ML-r2SCAN+rVV10 predicts that bcc Cr(100) on an ε-GaSe(0001) substrate has a d_min (film–substrate) of 2.5 Å. ML-r2SCAN+rVV10 predicts that rhombohedral ScBO3(10-11) on a rock-salt InTe(111) substrate, coincidence cell 3 has a d_min (film–substrate) of 2.3 Å.